Machine-learning estimates, not calculations

Q: What does ML-estimated r²SCAN+rVV10 give for Ca2V2O7 (100) on OsAl2 (001)?
A: The interfacial work of separation is 2.4 J/m2.